{"formula": "NaK2CuS2", "sg": "Pnnm", "xc": "ML-r2SCAN+rVV10 shifted to the HSE06 gap", "birefringence at 589 nm": 0.156}